Crystal	Space group	Functional	Electronic part of the relative permittivity (εel)
orthorhombic Mg2P3	Fmmm	ML-DFT-HSE06	8
triclinic Ti7GeO16	P1	ML-HSE06, on the structure from r2SCAN	5.5
rhombohedral Mg3Si9B36C	R3m	ML-DFT-HSE06	9
LuTaO4	C2/c	ML-r2SCAN and HSE06	4.2